Estimated by a model fitted to DFT

ML-HSE run on diamond cubic elemental silicon (Fd3̄m), germanium-chlorine pair (Ge_Si–Clᵢ) finished: binding energy (positive if they attract) (between neutral defects) = -0.05 eV
ML-predicted HSE run on hafnium zirconate (Pc), aluminum-sodium pair (Al_Zr–Na_Zr), ordered alloy (remark: shallow levels aren't counted) finished: transition level above valence band (-2/-4) = 2.07 eV
ML-HSE run on wurtzite gallium mononitride, magnesium-iron pair (Mg_Ga–Feᵢ) finished: binding energy (positive if they attract) (Fermi level at mid-gap) = 0.84 eV
surrogate HSE run on monoclinic hafnium(IV) oxide (P2₁/c), beryllium-oxygen pair (Beᵢ–Oᵢ) finished: binding energy (positive if they attract) (Fermi level at mid-gap) = 1.69 eV
ML-predicted HSE run on zinc-blende indium monophosphide, arsenic-zinc pair (As_In–Zn_In) (remark: shallow levels aren't counted) finished: transition level above valence band (+1/0) = 0.89 eV
ML-estimated HSE run on 4H-carborundum, fluorine-carbon pair (F_C–Cᵢ) finished: binding energy (positive if they attract) (Fermi level at mid-gap) = 4.32 eV
ML-predicted HSE run on β-trisilicon tetranitride, vacancy-beryllium pair (v_N–Beᵢ) (remark: shallow levels aren't counted) finished: transition level above valence band (+3/+1) = 0.72 eV
ML-HSE run on 2H-aluminium nitride, hydrogen-nitrogen pair (Hᵢ–Nᵢ) finished: binding energy (positive if they attract) (H_i(+1) + N_i(+1) → H_i–N_i(+2)) = -0.21 eV